Compound  Symmetry  Method  Remark  r²SCAN bandgap excluding SOC [eV]
Cs2HfN2  Immm  ML-r2SCAN meta-GGA  -  1.81
GdGeF7  P21/c  ML-r2SCAN meta-GGA  -  6.60
Ag₅Ca₉(BS₃)₇F₂  No. 1  ML-r2SCAN meta-GGA  -  2.63
CsRbGe₂H₆  No. 1  ML-r2SCAN meta-GGA  -  2.70
TlF₃  No. 221  ML-r2SCAN meta-GGA  -  2.17
Mn₂RhTaO₆  No. 14  ML-r2SCAN meta-GGA  -  1.44
AgCuAl₂Te₄  No. 121  ML-r2SCAN meta-GGA  -  0.92
Si9H16O4  P4/mcc  ML-r2SCAN meta-GGA  -  3.96
CsPr₆AgAs₄O₂₀  No. 44  ML-r2SCAN meta-GGA  4f levels left out  2.90
HfNb4Al2Co5Bi3  R3  ML-r2SCAN meta-GGA  -  1.02
LiSrCl₃  No. 161  ML-r2SCAN meta-GGA  -  6.35
Ba₂Ca₃ZnBi₂Sb₂  No. 2  ML-r2SCAN meta-GGA  -  0.73
SrMg₂Se₂  No. 164  ML-r2SCAN meta-GGA  -  0.95
C₈H₁₂F₆N₄O₆Te₂Zn  No. 2  ML-r2SCAN meta-GGA  -  4.18
Na2CeBr8  C2/m  ML-r2SCAN meta-GGA  -  1.16
CaYAgTe₂S  No. 63  ML-r2SCAN meta-GGA  -  1.07